Crystal	Method	Remark	Result
InAs0.5625P0.4375/In0.0625Al0.9375As on GaAs(110)	ML-HSE06 with spin–orbit coupling	this method failed a lab check	ΔEv (InAs0.5625P0.4375 relative to In0.0625Al0.9375As) 0.6 eV
SiGe (Ge fraction 0.625)/Zn0.25Cd0.3125Mg0.4375Se heterojunction on a (001) InP substrate	ML-HSE06 with spin–orbit coupling	this method failed a lab check	ΔEv (Si0.375Ge0.625 relative to Zn0.25Cd0.3125Mg0.4375Se) 1.6 eV